{"compound": "TiO2(110) (P42/mnm) grown on cubic In2O3(100)", "method": "ML-r2SCAN+rVV10", "shortest interfacial contact distance [Å]": 1.80}
{"compound": "TiPdMnS4", "space_group": "R3", "method": "ML-r2SCAN", "mean vibrational frequency [cm-1]": 204}
{"compound": "BiAsO4", "space_group": "C2221", "method": "ML-r2SCAN+U and HSE06", "ionic contribution to the dielectric constant": 22.1}
{"compound": "ZnCuCa", "space_group": "C2/m", "method": "ML-r2SCAN", "imaginary part of the interband dielectric function at 1.25 eV": 23.1}